ML-DD-RSH-CAM gives Ru on F's site in MgF2 (P42/mnm) (remark: further charges may be stable) a trap level Et − Ev (+1/0) of 6.36 eV.